Surrogate-model predictions

{"compound": "zincite (ZnO)", "system": "one B atom in place of a host Zn atom next to Mn at a site normally held by Zn", "method": "ML-predicted HSE06", "remark": "shallow levels aren't counted", "ε(+2/+1) referenced to the valence band edge [eV]": 0.54}
{"compound": "monoclinic HfO2", "system": "I_O-Ta_Hf complex", "method": "ML-HSE06", "remark": "shallow levels aren't counted", "(0/-1) level measured from the valence band maximum [eV]": 5.13}
{"compound": "4H-SiC", "system": "single Sb atom replacing Si adjacent to one Se atom in place of a host C atom", "method": "ML-estimated HSE06", "remark": "shallow levels aren't counted", "E(+3/+2) − E_VBM [eV]": 1.59}
{"compound": "zinc-blende SiGe", "system": "Si vacancy next to a Li atom at an interstitial site, an ordered alloy", "method": "ML-predicted HSE06", "energy released by the reaction v_Si(-3) + Li_i(+1) → v_Si–Li_i(-2) [eV]": 1.64}